Estimates, from a fitted model

For each compound: ML-estimated Debye temperature θ_D [kelvins]; ML-estimated highest phonon frequency [cm⁻¹]; ML-estimated volume per atom [Å³]
Lu0.95Sc0.05GePt | 253 238 18.43
CeRh4Ge12 | 306 288 17.52
CdIr3N | 270 502 13.49
NbTiS | 423 404 15.94
LuCdPd4 | 253 235 16.92
Ce0.79Tm0.21Zn2Sb9 | 212 190 27.5
CrSnTe3 | 181 249 28.8
V3Bi | 305 292 15.84
NiErGe | 311 246 17.21
CePtIn3.4Zn0.6 | 215 198 22.6
W4Si20Te | 544 458 15.18
La3Co2B0.8Ga1.2N2.9 | 337 837 15.70
CsSrMg3F9 | 399 581 14.20
EuGe3Ru | 258 266 19.54
Tm5(SnS)2 | 245 282 23.9
KCrAs2O7 | 397 959 13.73